These calculated values have been blurred a little, so none is exact

crystal & space group & system & functional & remark & result \\
\hline
alpha-aluminum oxide & R$\bar{3}$c & lanthanum-on-aluminum substitution complexed with a zinc-on-aluminum substitution (La$_{\mathrm{Al}}$–Zn$_{\mathrm{Al}}$) & approximate HSE06 & - & E(0/-) - E$_{VBM}$ 1.01 eV \\
baddeleyite-type hafnia & - & strontium-on-hafnium substitution complexed with an oxygen vacancy (Sr$_{\mathrm{Hf}}$–V$_{\mathrm{O}}$) & approximate HSE06 & at or just beyond a band edge in HSE06 & E(2-/3-) - E$_{VBM}$ 5.79 eV \\
wurtzite gallium(III) nitride & - & magnesium-on-gallium substitution complexed with a gallium vacancy (Mg$_{\mathrm{Ga}}$–V$_{\mathrm{Ga}}$) & approximate HSE06 & Mg_Ga–v_Ga(-4) may not be converged; Mg_Ga–v_Ga can rearrange into a lower defect & E(3-/4-) - E$_{VBM}$ 2.95 eV \\